## interface of ZnTe with In0.75Ga0.25P0.375Sb0.625, coherently strained to (001)-oriented CdSe
ML-HSE06 + spin-orbit coupling results
remark: this method failed a lab check
valence-band offset (ZnTe minus In0.75Ga0.25P0.375Sb0.625): -0.52 eV

## amorphous Nb0.38Ga0.31Al0.17In0.14O1.88
ML-r2SCAN+rVV10 results
remark: a learned potential made the glass
dens.: 4.81 g/cc